Neither calculated nor measured, every value below is a machine-learned model's estimate of what the named method would find. Some random noise has been added.

If you need the E_bind (isolated defects minus complex) for neutral defects for substitutional Al on the Ga site next to a Co interstitial defect in GaP, ML-estimated DFT-HSE06 gives 0.7 eV.
For the pairing energy for neutral defects (positive means attraction) of a defect pair of a Cr substitutional on B and a S substitutional on N (Cr_B–S_N) in hexagonal BN, ML-estimated DFT-HSE06 yields 2.86 eV.
The binding energy Eb for neutral defects (positive = bound) obtained with ML-estimated DFT-HSE06 for Cr on B's site next to interstitial Zr in BN (F-43m) is 2.7 eV.
With exchange and correlation described by ML-estimated DFT-HSE06, the binding energy of the complex (positive means attraction) for neutral defects for As on Ga's site next to interstitial Hf in zinc-blende GaSb (F-43m) is about 1.0 eV.
Entry for the carbon-zinc pair (C_O–Zn_i) in cubic Sc2O3: ML-estimated DFT-HSE06 E_bind (neutral defects, positive = bound) = about 4.4 eV.
Based on ML-estimated DFT-HSE06, the complex binding energy for neutral pair from neutral constituents (energy cost of separating the pair) for N_As-C_B in cubic boron monoarsenide (F-43m) is estimated at 0.91 eV.
